In place of calculations or measurements, all entries below give a machine-learned model's estimate of what the named method would yield. Some random noise has been added.

Q: What is the ML-predicted HSE06 interstitial binding energy (relative to the existing neutral cluster and a distant neutral interstitial, positive if bound) for an extra Nb atom between lattice sites held at a cluster of one C substituted next to a vacancy in germanium (Ge)? A: about 4.3 eV.
The short answer is that the ML-predicted HSE06 binding energy E_b (neutral defects, isolated defects minus complex) for the Bi(Ge)–Ru(Ge) pair in diamond-cubic Ge is about 0.94 eV.
Next is the vacancy-dopant cluster MgV in diamond-cubic Ge with the Ag_i defect attached, where ML-predicted HSE06 puts the interstitial trapping energy (energy before capture minus energy after, neutral charge states throughout) at 2.1 eV.
Next is F_Ge-Ba_Ge in diamond-cubic germanium, where ML-predicted HSE06 puts the complex binding energy for neutral pair from neutral constituents (energy cost of separating the pair) at 3.49 eV.
For interstitial Ag next to interstitial W in diamond-cubic Ge (Fd-3m), the pair binding energy for neutral defects (positive = bound) at the ML-predicted HSE06 level of theory is about 0.43 eV.
The E_bind (neutral defects, energy cost of separating the pair) that ML-predicted HSE06 assigns to a substitutional magnesium dopant complexed with a substitutional beryllium dopant in diamond-cubic Ge is about 0.9 eV.
Q: What is the ML-predicted HSE06 binding energy (energy released on pairing) for neutral defects for Br on Si's site next to Ru on Ge's site in zinc-blende SiGe (F-43m, an ordered alloy)? A: 1.7 eV.
